Estimates for ideal, clean interfaces

| Compound | Method | Remark | Interface separation energy [J m⁻²] |
|---|---|---|---|
| hexagonal Ti3Al(20-21)/cubic ZnSe(110) junction | ML-r2SCAN+rVV10 | this method failed a lab check: work of separation | 2.1 |
| TiSi2(001) (Fddd)/cubic GaAs(111)A junction | ML-r2SCAN+rVV10 | this method failed a lab check: work of separation | 1.45 |
| Fm-3m Cu(100) on Pm-3m NbRh3(110) | ML-r2SCAN+rVV10 | - | 3.52 |
| tetragonal TaMoN(001)/hexagonal CrSb(10-10) junction | ML-r2SCAN+rVV10 | - | 0.85 |
| hexagonal Zr(10-11)/hexagonal SrAgP(10-10) junction | ML-r2SCAN+rVV10 | this method failed a lab check: work of separation | 2.14 |
| tetragonal CuAl2(101)/orthorhombic Sr2Nb2O7(010) junction | ML-r2SCAN+rVV10 | this method failed a lab check: work of separation | 1.39 |
| cubic LaCd(110)/hexagonal ZrTe(11-20) junction | ML-r2SCAN+rVV10 | - | 1.57 |
| Fd-3m SrPd2(110) on Fd-3m Si(110) | ML-r2SCAN+rVV10 | this method failed a lab check: work of separation | 3 |